Output of a DFT surrogate for materials that may not exist:

| compound | theory | remark | result |
|---|---|---|---|
| β-Ga1.25Al0.75O3–β-Al0.25In0.25Ga1.5O3 heterointerface grown on β-AlIn0.25Ga0.75O3(001) | an ML model of a dielectric-dependent hybrid + spin-orbit coupling | this method failed a lab check | valence band step from β-Al0.25In0.25Ga1.5O3 to β-Al0.75Ga1.25O3 -0.1 eV |
| BiLuO3–SrTi0.5Sn0.5O3 heterointerface grown on SrZrO3(001) | an ML model of a dielectric-dependent hybrid + spin-orbit coupling | this method failed a lab check | valence band step from SrSn0.5Ti0.5O3 to BiLuO3 1.1 eV |
| BaSnO3–Ba0.5Ca0.5Zr0.25Hf0.75O3 heterointerface grown on K0.5Ag0.5NbO3(001) | an ML model of a dielectric-dependent hybrid + spin-orbit coupling | this method failed a lab check | valence band step from Ba0.5Ca0.5Zr0.25Hf0.75O3 to BaSnO3 -0.2 eV |
| β-AlGaO3–β-Ga2O3 heterointerface grown on β-Al1.5Ga0.5O3(010) | an ML model of a dielectric-dependent hybrid + spin-orbit coupling | this method failed a lab check | valence band step from β-Ga2O3 to β-AlGaO3 0.0 eV |
| β-Al1.25In0.25Ga0.5O3–β-Al0.5In0.25Ga1.25O3 heterointerface grown on β-AlGaO3(010) | an ML model of a dielectric-dependent hybrid + spin-orbit coupling | this method failed a lab check | valence band step from β-Al0.5In0.25Ga1.25O3 to β-Al1.25In0.25Ga0.5O3 -0.3 eV |
| PbTiO3–SrTi0.5Hf0.5O3 heterointerface grown on KTaO3(001) | an ML model of a dielectric-dependent hybrid + spin-orbit coupling | this method failed a lab check | valence band step from SrHf0.5Ti0.5O3 to PbTiO3 1.3 eV |
| PbSn0.75Zr0.25O3–PbSnO3 heterointerface grown on SrTiO3(001) | an ML model of a dielectric-dependent hybrid + spin-orbit coupling | this method failed a lab check | valence band step from PbSnO3 to PbZr0.25Sn0.75O3 0.1 eV |
| β-AlGa0.5In0.5O3–β-Ga1.25Al0.75O3 heterointerface grown on β-Al1.25Ga0.75O3(010) | an ML model of a dielectric-dependent hybrid + spin-orbit coupling | this method failed a lab check | valence band step from β-Al0.75Ga1.25O3 to β-AlIn0.5Ga0.5O3 0.0 eV |